Machine-learned estimates follow: all values approximate what the named method would give, and none is a calculation or measurement. Some random noise has been added.

For a system consisting of one Co atom in an interstitial position bound to the P2V cluster in α-Ge, the surrogate HSE interstitial binding energy (relative to the existing neutral cluster and a distant neutral interstitial, positive if bound) is 4.0 eV.
The table lists the surrogate r²SCAN work of separation after relaxation for the Pd(111)/Mo₂C(101) (ζ-Fe2N structure) interface after the addition of 10.6 atoms of Mg per square nanometre (remark: not checked against measurements) as about 2.83 J/m².
Note that the surrogate HSE association energy for neutral defects (positive = bound) for Ba on N's site next to interstitial W in Si2N2O (Cmc21) is about 4.6 eV.
At the surrogate r²SCAN level, the minimum segregation energy (interface minus semiconductor interior, at the most favourable site) for the C interstitial at the interface between LaIr₂ (relaxed from COD 2310884) and Ge(100) (remark: an idealized interface) is -3.9 eV.
Method: surrogate HSE; property: binding energy (positive if they attract) (between neutral defects); structure: a Ru–Cl defect pair (Ru_i–Cl_i) in cubic O3Sc2; value: about 4.3 eV.
[surrogate HSE] The association energy (neutral pair from neutral constituents, positive = bound) for Zr on Y's site next to interstitial W in cubic Y2O3 (Ia-3) is about 0.76 eV.
Question: For Zn replacing Ga adjacent to Br replacing As in CuAu-type InGaAs₂ (ordered alloy), what is the binding energy E_b (> 0 is attractive) for neutral defects in surrogate HSE? Answer: 1.5 eV.
This section concerns an Ag–Si defect pair (Agᵢ–Si_As) in gallium arsenide, whose E_bind for neutral pair from neutral constituents (positive means attraction) in surrogate HSE is 1.2 eV.
For Ni(001) on MgO(001) (rock salt structure) with C at a dose of 1.0e15 cm^-2 between them (remark: this method failed a lab check: a work of adhesion's change between two substrates), surrogate r2SCAN+rVV10 gives the work of separation as about 0.67 J/m².
